Fe2TiAs (Fm-3m), (311) surface
functional: ML-r²SCAN
electron work function: 3.83 eV

tetragonal InGaAs2(112) [zincblende (110)]/orthorhombic CaSnO3(100) heterojunction, lattice match 2
functional: ML-r²SCAN+rVV10 with HSE06 band edges
ΔEv (InGaAs2 relative to CaSnO3): 3.44 eV

MgSc2Nb3Si2Au4 (P4mm)
functional: ML-r²SCAN
plasma frequency: 3.62 eV

Fr2Te3 (Cmc21), As on Te's site
functional: ML-r²SCAN+rVV10 with HSE06 band edges
remark: further charges may be stable
(0/−) level relative to the valence band maximum: 1.09 eV

LiBaMnS3 (P21/m), Ba_S, in the growth that favours it most
functional: ML-r²SCAN with HSE06 band edges
remark: further charges may be stable
formation energy (EF = Eg/2): 3.25 eV

B30H32O2 (P-1)
functional: ML-r²SCAN+rVV10
predicted band-gap energy: 4.22 eV

orthorhombic K2Se3(010)/pyrochlore-type La2Zr2O7(110) heterojunction
functional: ML-r²SCAN+rVV10 with HSE06 band edges
ΔEv (K2Se3 relative to La2Zr2O7): 2.04 eV

CoAl5(BO3)6 (P-1)
functional: ML-r²SCANh
remark: without LO-TO splitting
ω_max(Γ): 1401 cm^-1

BaCaBi2Pd2 (F-43m)
functional: ML-r²SCAN
E_f: -0.80 eV/atom

amorphous Hf20.9Sr11.3B8O49N10.8
functional: ML-r²SCAN+rVV10
remark: a learned potential made the glass
E_form: -3.05 eV/atom

Ba0.5Sr0.5TiO3/NaNb0.75Sb0.25O3 heterojunction (substrate: NdScO3(001))
functional: an ML model of a dielectric-dependent hybrid+SOC
remark: this method failed a lab check
ΔEv (Ba0.5Sr0.5TiO3 relative to NaNb0.75Sb0.25O3): 0.40 eV

Li6MgCo7O16 (P-1)
functional: ML-r²SCAN
bulk modulus B: 133 GPa